These calculated values have been blurred a little, so none is exact

Compound, Symmetry, Case, Theory, Binding energy of the neutral pair [eV]
tungstenite (WS2), P63/mmc, Mo on W's site next to a vacancy of W, approximate HSE06, 0.23
cubic Sc2O3, -, complex of Si at a Sc site and a vacancy on the O site, approximate HSE06, 0.98